Cs8SnSb4 (space group Fd-3m, #227)
functional: ML-r²SCAN and r²SCAN+rVV10
n_max − n_min: 0.008

KV3O7 (space group C2/m, #12)
functional: ML-HSE06, on the structure from r²SCAN, of the electrons alone, at long wavelengths
n_max − n_min: 0.496

chromium uranate (CrUO4) (space group Pbcn, #60)
functional: ML-r²SCAN+U and HSE06
n_max − n_min: 0.085

fergusonite gadolinium niobate
functional: ML-r²SCAN, of the electrons alone, at long wavelengths
n_max − n_min: 0.118